Machine-learning estimates for real and hypothetical materials.

| Crystal | Symmetry | Theory | Visible light transmittance of a 10 nm film [%] |
|---|---|---|---|
| Cu2MgIrS4 | No. 225 | ML-r2SCAN meta-GGA | 50.3 |
| Ti8TlPd6Pt9 | No. 160 | ML-r2SCAN meta-GGA | 17.4 |
| La4C2Cl5 | Immm | ML-r2SCAN+rVV10 | 57.3 |
| Mg2Ti12Cu3Sn8Se40 | No. 25 | ML-r2SCAN+rVV10 | 43.7 |
| La9Y16Ga6Cu14 | No. 123 | ML-r2SCAN meta-GGA | 28.6 |
| Ba3LaYGe2Pd2 | P4mm | ML-r2SCAN meta-GGA | 33.0 |
| GdW2Al4 | No. 139 | ML-r2SCAN meta-GGA | 27.0 |
| Rh4Ga3Pt | No. 123 | ML-r2SCAN meta-GGA | 21.0 |